These calculated values have been blurred a little, so none is exact

baddeleyite-type HfO₂, complex of a substitutional Sc impurity at the Hf site and a substitutional Y impurity at the Hf site
functional: approximate HSE
remark: the host may rearrange around Sc_Hf–Y_Hf(+1)
ε(0/1+) − Ev: 0.47 eV

2H-MoS₂ in No. 194, complex of a substitutional O impurity at the S site and a substitutional Re impurity at the Mo site
functional: approximate HSE
ε(0/1+) − Ev: 0.84 eV

GaN, complex of a substitutional As impurity at the N site and interstitial N
functional: approximate HSE
remark: As_N–N_i(-1) is lower with its parts further apart
ε(1-/0) − Ev: 2.69 eV

Si2N2O in Cmc21, F on O's site next to P on Si's site
functional: approximate HSE
ε(0/1+) − Ev: 2.32 eV

rhombohedral LaAlO₃ in No. 167, complex of a substitutional Si impurity at the Al site and a vacant Al site
functional: approximate HSE
remark: the host may rearrange around Si_Al–v_Al(+1)
ε(2-/1+) − Ev: 0.7 eV

low quartz (SiO₂), complex of a substitutional N impurity at the O site and interstitial Cu
functional: approximate HSE
remark: the host may rearrange around N_O–Cu_i(-2)
ε(2-/0) − Ev: 6.58 eV

monoclinic ordered Hf₀.₅Zr₀.₅O₂ in No. 7, complex of a substitutional La impurity at the Hf site and a substitutional Ta impurity at the Hf site, an ordered alloy
functional: approximate HSE
remark: some electrons of La_Hf–Ta_Hf(-3) may be the host's own; some electrons of La_Hf–Ta_Hf(-4) may be the host's own
ε(4-/3-) − Ev: 5.28 eV

zinc blende Si₀.₅Ge₀.₅ in No. 216, vacant Ge site, an ordered alloy
functional: approximate HSE
remark: v_Ge(-2) can rearrange into a lower defect; v_Ge(-3) can rearrange into a lower defect
ε(3-/2-) − Ev: 0.28 eV

cubic Y₂O₃ in No. 206, complex of a substitutional F impurity at the O site and a substitutional Si impurity at the Y site
functional: approximate HSE
ε(2+/3+) − Ev: 0.46 eV

h-BN in No. 194, complex of a substitutional Mg impurity at the B site and a substitutional Mg impurity at the B site
functional: approximate HSE
remark: Mg_B–Mg_B(+2) can rearrange into a lower defect; the host may rearrange around Mg_B–Mg_B(+2); the host may rearrange around Mg_B–Mg_B(+1); Mg_B–Mg_B can rearrange into a lower defect
ε(1+/2+) − Ev: 0.39 eV

corundum (Al₂O₃), complex of a substitutional Si impurity at the Al site and a substitutional Ti impurity at the Al site
functional: approximate HSE
ε(3-/2-) − Ev: 7.68 eV

4H-SiC, complex of a substitutional O impurity at the C site and a substitutional P impurity at the Si site
functional: approximate HSE
ε(1+/2+) − Ev: 0.89 eV

ZnO, complex of a substitutional N impurity at the O site and a substitutional Na impurity at the Zn site
functional: approximate HSE
remark: at or just beyond a band edge in HSE06
ε(2-/1-) − Ev: 2.81 eV

cubic Sc2O3 in Ia-3, Mg on Sc's site next to Mg on Sc's site
functional: approximate HSE
remark: the host may rearrange around Mg_Sc–Mg_Sc(+1)
ε(0/1+) − Ev: 0.58 eV

hexagonal La₂O₃, substitutional Y impurity at the La site
functional: approximate HSE
ε(0/1+) − Ev: 0.16 eV

diamond cubic Si in Fd-3m, Sn on Si's site next to interstitial C
functional: approximate HSE
ε(1-/0) − Ev: 1.54 eV